- Tl5Mo3O12 in Ia-3d: ML-r2SCAN+U bulk modulus 35 GPa
- monoclinic Ba2CuTeO6 in C2/m, monoclinic: ML-r2SCAN mean electron effective mass 9 electron masses
- rhombohedral Sr4AsP2Se in R-3m, rhombohedral: ML-r2SCAN shear modulus 26 GPa
- hexagonal CoB2 in P6/mmm, hexagonal: ML-r2SCAN, quasi-harmonic to first order mean linear thermal expansion at 300 K by r2SCAN 8 10⁻⁶/K
- rhombohedral KTlZnF6 in R3m, rhombohedral: ML-r2SCAN electronic permittivity 2.3
- cubic Mg3ZnO4 in P-43m, cubic, Ni at the Mg position (Ni_Mg), Δμ at the growth limit of lowest defect ΔHf: ML-r2SCAN with HSE06 band edges (remark: further charges may be stable) formation energy with Fermi level in mid gap 0.4 eV
- orthorhombic Zr9ScTi2VC5 in Cmmm, orthorhombic: ML-r2SCAN resistivity at 300 K 87 μΩ cm
- monoclinic Sc3GaSi3 in C2/m, monoclinic: ML-r2SCAN bulk modulus 102 GPa
- monoclinic Ba3Ca2RhAlSn5O18 in P2_1/m, monoclinic: ML-HSE06 estimated band gap 2.9 eV
- Ni(001)/TiSi2(111) (C49 type): ML-r2SCAN+rVV10 (remark: this method failed a lab check) work of separation 4.3 J/m²
- Bi(0001)–1L PtS2 interface: ML-r2SCAN+rVV10 unrelaxed work of separation 0.3 J/m²
- cubic Ir(111)/trigonal Sm2O2S(0001), fit 2: ML-r2SCAN+rVV10 (remark: this method failed a lab check) work of separation 1.4 J/m²
- monoclinic BaBi2F8 in C2/m, monoclinic, (001) face: ML-r2SCAN ionization potential 7.0 eV
- orthorhombic Ru2Sn3, neutral Sn vacancy (V_Sn), at the Sn-rich extreme: ML-r2SCAN formation energy 2.6 eV
- a-Si-La-Mg-O (cation ratio Si:La:Mg = 79:11:10): ML-r2SCAN+rVV10 (remark: a learned potential made the glass) density 2.9 g/cm³
- NdAgH2Se6 bilayer: ML-r2SCAN+rVV10 (remark: this method failed a lab check) work of separation 0.31 J/m²
- amorphous Co90Sc5Zr5: ML-r2SCAN (remark: a learned potential made the glass; the modulus is about 15% above a fully relaxed glass's) Young's modulus 145 GPa
- Sn4As3 on c-BN(001): ML-r2SCAN with HSE06 band edges (remark: this method failed a lab check) electron barrier 3.2 eV
- orthorhombic TiSnGe2O8 in Immm, orthorhombic, Cl at the O position (Cl_O), Δμ at the growth limit of lowest defect ΔHf: ML-r2SCAN with HSE06 band edges (remark: further charges may be stable) formation energy with Fermi level in mid gap 1.8 eV
- TiAl(101)/aluminium diboride-type YB2(10−11): ML-r2SCAN+rVV10 (remark: this method failed a lab check) work of separation 2.9 J/m²
- tetragonal FePt2Zn in P4/mmm, tetragonal, (111) face: ML-r2SCAN work function 4.9 eV
- monoclinic C7H5NAsSe in P2_1/c, monoclinic: ML-r2SCAN+rVV10 hole mass 4 m_e
- orthorhombic BaZn(CN2)2 in Pbca, orthorhombic, (010) face, from the bulk band edges: ML-HSE06 ionization potential 5.8 eV
- C4H3N2O3PZn in P21/c, (12-1) surface: an ML model of the study of adsorption in HSE06+D4 (starting from r2SCAN's structures) adsorption energy of OH by HSE06+D4 1.3 eV
- Ca2Hf2SO9 in C2/c: ML-r2SCAN, quasi-harmonic to first order mean linear thermal expansion at 300 K by r2SCAN 9 10⁻⁶/K
- amorphous La38Ga27Ca26Hf9 oxynitride with 12% N: ML-r2SCAN (remark: a learned potential made the glass) static dielectric constant 19
- a-S-Ga-Ge (7 at.% Ga and 7 at.% Ge, balance S): ML-HSE06 (remark: a learned potential made the glass) estimated gap without tail states 2.8 eV
- β-Al0.75In0.5Ga0.75O3/β-Ga1.75In0.25O3 (substrate: β-In0.5Ga1.5O3(010)): an ML model of a dielectric-dependent hybrid + spin-orbit coupling (remark: this method failed a lab check) hole barrier from the first layer into the second 0.0 eV
- a-Se-Si-Ge-Ga (6 at.% Si, 4 at.% Ge and 3 at.% Ga, balance Se): an ML model of a learned potential density 3.9 g/cm³
- Rh(110)–1L HfS2 interface: ML-r2SCAN+rVV10 unrelaxed work of separation 2.1 J/m²
- a-In0.9Y0.1O1.5 gate dielectric on GaN: ML-r2SCAN with hybrid band edges (remark: a learned potential made the glass; this method failed a lab check) electron barrier -1.5 eV
- orthorhombic AlInN2(100) [wurtzite (11-20)]/cubic BaZrO3(100): ML-r2SCAN+rVV10 (remark: this method failed a lab check) work of separation 3.0 J/m²